formula & space group & theory & birefringence Δn at 589 nm \\
\hline
NaLaZn$_2$F$_8$ & P6$_3$/mmc, hexagonal & ML-r²SCAN shifted to the HSE06 gap & 0.0126 \\
RbLi6TaO6 & R-3m & ML-r²SCAN shifted to the HSE06 gap & 0.030 \\
GaCoBi$_2$O$_6$ & Cmmm, orthorhombic & ML-r²SCAN+U shifted to the HSE06 gap & 0.217 \\
W$_2$CaO$_4$ & Cmcm, orthorhombic & ML-r²SCAN+U shifted to the HSE06 gap & 0.218 \\
Ag3ZrTeI5 & Cm & ML-r²SCAN+rVV10 shifted to the HSE06 gap & 0.29 \\
B$_8$H$_{12}$I$_2$ & C2/c, monoclinic & ML-r²SCAN+rVV10 shifted to the HSE06 gap & 0.107 \\
ordered Cs$_{1.5}$NaK$_{0.5}$As & P3m1, trigonal & ML-r²SCAN+rVV10 shifted to the HSE06 gap & 0.28 \\
Np$_2$LaK$_3$P$_6$ & C2/m, monoclinic & ML-r²SCAN shifted to the HSE06 gap & 1.10 \\
SrNbZnAuF10 & Pnma & ML-r²SCAN shifted to the HSE06 gap & 0.062 \\
Ge10H14Br2ClLi & P-1 & ML-r²SCAN+rVV10 shifted to the HSE06 gap & 0.208 \\
CdBeBrCl$_3$ & Pbcn, orthorhombic & ML-r²SCAN+rVV10 shifted to the HSE06 gap & 0.041 \\
VPbKCl$_6$ & P312, trigonal & ML-r²SCAN+U+rVV10 shifted to the HSE06 gap & 0.118 \\
TaAs$_3$Pd$_3$O$_{12}$ & P1, triclinic & ML-r²SCAN shifted to the HSE06 gap & 0.27 \\
ReMoKO$_7$ & Cmc2$_1$, orthorhombic & ML-r²SCAN+U shifted to the HSE06 gap & 0.064 \\
Ca2OTe & Cmcm & ML-r²SCAN+rVV10 shifted to the HSE06 gap & 0.142 \\
Mn$_5$Fe$_7$O$_{18}$ & P1, triclinic & ML-r²SCAN+U shifted to the HSE06 gap & 0.192 \\
Mo$_3$Nb$_8$CrO$_{32}$ & P1, triclinic & ML-r²SCAN shifted to the HSE06 gap & 0.064 \\
TiSrSi$_3$O$_9$ & P-6c2, hexagonal & ML-r²SCAN shifted to the HSE06 gap & 0.0233 \\
PtCuIn$_2$O$_6$ & P-3m1, trigonal & ML-r²SCAN+U shifted to the HSE06 gap & 0.219 \\
HgSn$_6$TaGeOF$_{21}$ & P1, triclinic & ML-r²SCAN shifted to the HSE06 gap & 0.083 \\
VAl$_{38}$N$_{39}$ & P31m, trigonal & ML-r²SCAN shifted to the HSE06 gap & 0.0101 \\
MgNaCsO$_2$ & C2/c, monoclinic & ML-r²SCAN shifted to the HSE06 gap & 0.030 \\
Na4NpIn4Se6O5 & P-1 & ML-r²SCAN shifted to the HSE06 gap & 0.39 \\
RbLaThTeO3 & P-1 & ML-r²SCAN shifted to the HSE06 gap + SOC & 0.27 \\